Estimates for ideal, clean interfaces

* rhombohedral Bi$_{3}$Se$_{4}$(0001) covered by tetragonal La$_{2}$BiO$_{2}$(101): estimated r²SCAN+rVV10 work of separation 0.99 J/m^2
* P63/mmc NbSe2(0001) on I-4 Ni3P(110): estimated r²SCAN+rVV10 work of separation 1.38 J/m^2
* cubic Mo(110) covered by orthorhombic YSi(111): estimated r²SCAN+rVV10 work of separation 3.37 J/m^2
* tetragonal LaOBr(001) covered by tetragonal Ba$_{3}$TiS$_{5}$(001): estimated r²SCAN+rVV10 work of separation 0.46 J/m^2
* cubic MgAl$_{2}$O$_{4}$(100) covered by cubic GaAs(100): estimated r²SCAN+rVV10 work of separation 2.21 J/m^2
* Fm-3m CaF2(111) on P63/mmc K3As(10-10): estimated r²SCAN+rVV10 work of separation 0.28 J/m^2
* cubic Au(100) covered by cubic TiIr$_{3}$(100): estimated r²SCAN+rVV10 work of separation 4.14 J/m^2
* cubic Ni(100) covered by cubic Cu(111): estimated r²SCAN+rVV10 work of separation 3.94 J/m^2
* Pmmn RuB2(110) on Pnma HfSi(110): estimated r²SCAN+rVV10 work of separation 3.4 J/m^2
* interface between V(110) and rock salt-structured ScN(001): estimated r²SCAN+rVV10 (remark: this method failed its lab check) work of separation 2.46 J/m^2
* rhombohedral ZnTiO$_{3}$(0001) covered by hexagonal CoSn(0001): estimated r²SCAN+rVV10 (remark: this method failed a lab check: work of separation) work of separation 1.24 J/m^2
* tetragonal CuInTe$_{2}$(001) covered by cubic Sc$_{3}$InN(110): estimated r²SCAN+rVV10 (remark: this method failed a lab check: work of separation) work of separation 2.24 J/m^2
* orthorhombic HfSi(110) covered by cubic K(110): estimated r²SCAN+rVV10 work of separation 0.86 J/m^2
* cubic Pt(110) covered by W(100) [Pm$\bar{3}$n]: estimated r²SCAN+rVV10 work of separation 6.09 J/m^2
* tetragonal LaOF(100) covered by cubic CaO(100): estimated r²SCAN+rVV10 work of separation 0.72 J/m^2
* orthorhombic ZrSi(010) covered by hexagonal YB$_{2}$(10$\bar{1}$1): estimated r²SCAN+rVV10 work of separation 2.41 J/m^2
* orthorhombic LaOS(110) covered by hexagonal Tm(0001): estimated r²SCAN+rVV10 (remark: this method failed a lab check: work of separation) work of separation 2.87 J/m^2
* cubic InAs(111)A covered by trigonal CaMg$_{2}$As$_{2}$(0001): estimated r²SCAN+rVV10 work of separation 0.78 J/m^2
* trigonal Nd$_{2}$O$_{2}$S(0001) covered by orthorhombic Ti$_{9}$Se$_{2}$(100): estimated r²SCAN+rVV10 (remark: this method failed a lab check: work of separation) work of separation 1.9 J/m^2
* rhombohedral Sb(0001) covered by cubic CoSi$_{2}$(110): estimated r²SCAN+rVV10 work of separation 1.21 J/m^2
* tetragonal GeO$_{2}$(100) covered by tetragonal Pt$_{2}$Si(101): estimated r²SCAN+rVV10 (remark: this method failed a lab check: work of separation) work of separation 0.48 J/m^2
* orthorhombic HfGe$_{2}$(010) covered by orthorhombic ZrSi$_{2}$(010): estimated r²SCAN+rVV10 work of separation 4.13 J/m^2
* orthorhombic FeSe$_{2}$(101) covered by tetragonal TiAl$_{3}$(001): estimated r²SCAN+rVV10 (remark: this method failed a lab check: work of separation) work of separation 2.33 J/m^2
* tetragonal NbP(001) covered by orthorhombic Fe$_{3}$Al$_{2}$Si$_{4}$(010): estimated r²SCAN+rVV10 work of separation 3.66 J/m^2